compound  symmetry  case  method  remark  result
Ca2BiTlO6  P21/c  at 300 K  ML-r2SCAN  -  phonon frequency below which 90% of the heat is carried 230 cm^-1
MgZn5PdPt2Au  P31m  -  ML-r2SCAN  -  Fermi velocity vF (rms) 9.1 ×10⁵ m/s
Rh2PtGa3  P4/mmm  -  ML-r2SCAN  -  interband ε2 at 5 eV 6.37
CsAgGa2Br8  P-3  -  ML-HSE06  -  predicted direct gap Eg^dir 3.91 eV
HfAs2S2  P-3m1  -  ML-r2SCAN+rVV10  -  universal anisotropy index A^U 6.7
Y2VAs3Rh2O16  P-1  -  ML-r2SCAN+U  -  crystallographic density Dx 5.24 g/cm^3
P4S3  Pnma  -  ML-r2SCAN+rVV10 shifted to the HSE06 gap  -  refractive index nc at 589 nm 2.50
Sc2Mn3Cu9Sb7  P-6  -  ML-r2SCAN  -  universal anisotropy index A^U 0.162
SrTmAlGaAu2  R3m  -  ML-r2SCAN  -  SOC-corrected cohesive energy 4.04 eV atom⁻¹
Ca15Sc4Sn6Ge10  P-4m2  -  ML-r2SCAN  -  Drude plasma energy (maximum over directions) 2.25 eV
Y4RuFe3  Pmmm  -  ML-r2SCAN  -  C11 127 GPa
Sc5NiIn4  P4/mmm  -  ML-r2SCAN  probably metallic, and in good metals electrons carry most of the heat  κL,min 0.718 W/m·K